These calculated values have been blurred a little, so none is exact

We ran approximate HSE06 on a nearest-neighbor pair of a Cu interstitial and N in place of one O atom in monoclinic HfO2 [P21/c] and found that its binding energy with pair and constituents neutral is 3.56 eV.